Estimates, from a fitted model

# ML-estimated high-frequency relative permittivity; ML-estimated average atomic volume [Å³]; ML-estimated bulk modulus [GPa]; ML-estimated formation energy [eV/atom]; ML-estimated Young's modulus E [GPa]
AsCl5, 3.38, 28.9, 7.6, -0.59, 11.5
Gd2CoO4, 4.59, 12.96, 144, -3.05, 163
CrSF6, 2.27, 13.57, 16.0, -2.24, 34.3
YCuSe2, 7.3, 23.3, 55, -1.41, 70
Cu2ZnSnS1.98Se2.02, 8.1, 21.5, 65, -0.53, 71
NaY(S2O5)2 (No. 133), 2.77, 15.24, 24.4, -1.90, 35.7
AgCo0.6Al1.4S4, 6.1, 20.0, 52, -0.82, 63
Ge0.8Zr0.2F4, 1.93, 14.23, 17.9, -2.84, 31.8
RbBa2H2F3, 2.64, 20.4, 32.6, -2.53, 43.8
Na5HoBr2Cl6, 2.67, 25.8, 21.4, -2.19, 27.1
Ce0.94Sm0.06O2, 5.5, 13.34, 203, -3.80, 216
Ba3Ge2As2O10, 3.34, 16.67, 57, -2.41, 78
HgMgTe2, 7.6, 33.0, 38.0, -0.57, 34.9
aluminium monosulfide, 5.9, 20.9, 31.9, -1.22, 53
Ni0.513Fe2.312Zn0.15O4, 5.5, 10.30, 192, -1.67, 180
Zn0.53Cu0.47Cr2Se4, 9.3, 20.4, 76, -0.71, 82
Yb2Te3, 11.0, 31.7, 48.1, -1.46, 53
PtTiO4, 7.5, 10.70, 233, -1.91, 237
bromine(V) oxide, 3.78, 15.94, 17.1, 0.03, 28.3
barium sulphite (No. 11), 2.98, 16.10, 51, -2.48, 61
P0.8Te0.2, 11.6, 22.9, 28.6, -0.04, 46.5
Li6Zr3IF19, 2.31, 12.04, 51, -3.48, 73
Ba3Al4P6, 7.5, 25.4, 52, -1.08, 77
Rb0.8Cs0.2Cl, 2.28, 36.3, 16.7, -2.25, 20.2
DyGaOSe2 (No. 29), 6.1, 20.5, 70, -2.02, 81
K2GeMo3O8, 4.32, 13.37, 106, -2.08, 131
Eu0.85Mg0.15Cd2P2, 12.2, 23.2, 58, -0.71, 82
ZnCr2Te4, 10.6, 25.9, 57, -0.47, 65
Sm0.37Sr0.63MnO3, 6.2, 11.32, 163, -2.72, 219
PbZr0.63Ti0.37O3 (P4mm), 5.7, 13.79, 96, -2.62, 111
KAs3, 7.4, 30.4, 14.2, -0.25, 21.4
PrP2IO9, 3.26, 13.97, 60, -2.36, 80